Surrogate-model predictions

Crystal & Symmetry & Case & Theory & Remark & Result \\
\hline
4H-SiC & P63mc & Sc on Si's site next to Se on Si's site & ML-estimated DFT-HSE06 & shallow levels aren't counted & (0/+1) defect level above the top of the valence band 2.31 eV \\
cubic calcium fluoride & - & complex formed by K substituting for Ca and a vacancy on the Ca sublattice & estimated DFT-HSE06 & - & binding energy for K_Ca^{0} + V_Ca^{0} -> (K_Ca–V_Ca)^{0} (energy released on pairing) 1.41 eV \\